Output of a DFT surrogate for materials that may not exist (not simulated directly).

Cs2KGa9 (space group I-4m2) | ML-r²SCAN | formation energy per atom: -0.23 eV per atom
C19H13Cl2NO2S (space group P-1) | ML-r²SCAN | formation energy per atom: -0.08 eV per atom
ordered Li4Mg1.5Hg1.5S5 (space group P-1) | ML-r²SCAN | formation energy per atom: -1.21 eV per atom
intermetallic Cu2IrPt8Au (space group Cm) | ML-r²SCAN | formation energy per atom: -0.04 eV per atom